Estimated by a model fitted to DFT

surrogate r²SCAN+rVV10 gives the CsCl-type NdHg(110)/zircon-type ZrSiO4(100) interface (remark: this method failed a lab check: work of separation) an ideal work of separation of 1.3 J/m².